Estimates for ideal, clean interfaces

## Au(001)/MoB2(01−12) interface
estimated r2SCAN+rVV10 results
remark: this method has passed no lab check, and failed one on pairs that react
interfacial work of separation: 3 J/m^2

## InSb(111)A with a Mg3Sb2(0001) overlayer
estimated r2SCAN+rVV10 results
interfacial work of separation: 0.9 J/m^2

## BaPd(010) with a TaAs2(10-1) overlayer
estimated r2SCAN+rVV10 results
interfacial work of separation: 1.5 J/m^2

## Ge(100) with a BaZnF4(010) overlayer
estimated r2SCAN+rVV10 results
interfacial work of separation: 0.3 J/m^2

## bcc W(111) with a ZrRu(100) overlayer
estimated r2SCAN+rVV10 results
interfacial work of separation: 5.5 J/m^2

## La2O2Te(103) with a NiAl(110) overlayer
estimated r2SCAN+rVV10 results
remark: this method failed a lab check: work of separation
interfacial work of separation: 1.1 J/m^2

## Mo2GaC(0001) with a tetragonal YSi2(103) overlayer
estimated r2SCAN+rVV10 results
interfacial work of separation: 4 J/m^2

## P63/mmc BaNiO3(10-10) on Fm-3m LiF(100)
estimated r2SCAN+rVV10 results
interfacial work of separation: 0.4 J/m^2

## Fm-3m La(100) on I4/mcm Nb5Ge3(110)
estimated r2SCAN+rVV10 results
interfacial work of separation: 2.8 J/m^2

## Hf2Te(100) with a Nb3Pt(110) overlayer
estimated r2SCAN+rVV10 results
interfacial work of separation: 2.9 J/m^2

## cubic CdS(111)B with a Li2S(111) overlayer
estimated r2SCAN+rVV10 results
interfacial work of separation: 0.9 J/m^2

## Bi2Te3(0001) with a RbHoS2(10-11) overlayer
estimated r2SCAN+rVV10 results
interfacial work of separation: 0.2 J/m^2

## Fm-3m Co2FeAl(110) on Fm-3m CdO(100)
estimated r2SCAN+rVV10 results
remark: this method failed a lab check: work of separation
interfacial work of separation: 1.7 J/m^2

## PtS(101) with a Mo5Si3(100) overlayer
estimated r2SCAN+rVV10 results
remark: this method failed a lab check: work of separation
interfacial work of separation: 2.6 J/m^2

## Ba2NF(10-14) with a bcc W(110) overlayer
estimated r2SCAN+rVV10 results
remark: this method failed a lab check: work of separation
interfacial work of separation: 1.9 J/m^2

## W(110)/MoO3(100) interface
estimated r2SCAN+rVV10 results
remark: this method failed a lab check: a work of adhesion's change between two substrates
interfacial work of separation: 2 J/m^2